Every entry in this file is a machine-learned estimate of what the listed functional would return, not a calculated or measured result. Some random noise has been added.

With the estimated HSE06 functional, the binding energy of the added interstitial for the As2V complex in Ge (Fd-3m) after capturing interstitial Nb (remark: all defects neutral) works out to 2.4 eV.
For germanium containing interstitial Na attached to the vacancy-dopant cluster In4V, the interstitial detachment energy (cost of moving the added interstitial far from the cluster, all species neutral) expected from estimated HSE06 is 1.1 eV.
Checked the estimated HSE06 pair dissociation energy (energy needed to split the neutral pair into isolated neutral defects) for the first-neighbour pair formed by the Si vacancy and Zn substituting for Si in SiGe (F-43m) and got 1.3 eV.
Question: For an extra vanadium atom between lattice sites bound to a vacancy with one S on neighbouring lattice sites in silicon (remark: all defects neutral), what is the incremental interstitial binding energy in estimated HSE06? Answer: 3.1 eV.
For the binding energy (drop in energy from two distant neutral defects to one neutral pair) of Nb on the Ge sublattice in the first coordination shell of one Mn atom in place of a host Si atom in SiGe (F-43m), estimated HSE06 yields about 2.8 eV.
If estimated HSE06 is used for a monovacancy with four In substituted in its first shell in Ge with interstitial Zr attached (remark: all defects neutral), the resulting incremental interstitial binding energy is 1.6 eV.
Estimated HSE06 puts the defect-defect binding energy for the nearest-neighbour configuration of F on the Ge sublattice and an interstitial Ta atom in germanium (remark: all defects neutral) at about 3.0 eV.
The estimated HSE06 data give the defect-pair binding energy (all species neutral, positive for attraction) for the first-neighbour pair formed by an extra O atom between lattice sites and Pt at a site normally held by Si in SiGe, ordered as zinc blende (the real alloy is random) as 0.59 eV.
The entry for the nearest-neighbour configuration of a single B atom replacing Si and an interstitial B atom in SiGe, ordered as zinc blende (the real alloy is random) (remark: all defects neutral) records the estimated HSE06 binding energy as 2.22 eV.
For the Cd_Si substitutional defect and F occupying one Ge site on neighbouring sites in SiGe, ordered as zinc blende (the real alloy is random), the estimated HSE06 binding energy (neutral pair relative to its separate neutral parts, positive if bound) is 2.0 eV.
